Predictions of a model fitted to DFT for real and hypothetical materials (not calculations):

Formula & Space group & Method & G-modulus [GPa] \\
\hline
Nb$_{3}$AgO$_{8}$ & Cm & ML-DFT-r2SCAN & 36.4 \\